Within ML-r2SCAN+rVV10, Cl1 H12 Li1 N4 Ni12 O4 S4 (space group P-1) is found to have a hole effective mass m_h* of 5.4 m_0.
Within ML-DFT-r2SCAN, Nb7 Ni14 S42 Sc7 Se2 Zr1 (space group P2_1/c) is found to have a hole effective mass m_h* of 3.6 m_0.
Sc2H2Br3I (space group P-1) was studied in ML-r2SCAN+rVV10, where its hole effective mass m_h* equals 1.40 m_0.
Within an ML model of a calculation of effective masses (r2SCAN on HSE06's structure, without spin-orbit coupling), RbLi3ClF3 (space group Pbcn) is found to have a direction-averaged hole mass of 4.8 m_0.
Ba4BeH2Br2F6 (space group Pnma) was studied in ML-DFT-r2SCAN, where its hole effective mass m_h* equals 5.2 m_0.
Within ML-r2SCAN+rVV10, Ag2TcBr4F2 (space group I4/mmm) is found to have a hole effective mass m_h* of 1.51 m_0.
Within ML-r2SCAN+U, yttrium manganese hafnium oxide (Y2MnHfO6) (space group P2_1/c) is found to have a hole effective mass m_h* of 7.6 m_0.
ordered K0.5Rb1.5TeCl4 (space group Ccce) was studied in ML-r2SCAN+rVV10, where its hole effective mass m_h* equals 3.8 m_0.
Within ML-r2SCAN+U, CoCF6 (space group R-3) is found to have a hole effective mass m_h* of 27.2 m_0.
As1 Ba4 Br1 Te2 (space group Cmmm) was studied in ML-r2SCAN+rVV10, where its hole effective mass m_h* equals 1.03 m_0.
Within ML-DFT-r2SCAN, Li1 N3 Si1 Sr2 (space group P2_1/c) is found to have a hole effective mass m_h* of 2.19 m_0.
Within ML-DFT-r2SCAN, Ca6 F1 N1 Pb2 (space group Fm-3m) is found to have a hole effective mass m_h* of 0.138 m_0.
Within ML-r2SCAN+U, Zn2NiV3O8 (space group C2) is found to have a hole effective mass m_h* of 4.9 m_0.
Within ML-DFT-r2SCAN, barium titanium sulfide (BaTiS3) (space group Cc) is found to have a hole effective mass m_h* of 0.86 m_0.
Within ML-HSE06 with spin-orbit coupling where it matters, averaged at 300 K, over all directions, As3 Cd3 Ga2 In1 Se3 (space group P1) (carriers: holes) is found to have an avg. m_h* at the HSE06 level of 0.41 m_0.
Within ML-r2SCAN+U+rVV10, MnMoO4 (space group I-4) is found to have a hole effective mass m_h* of 7.6 m_0.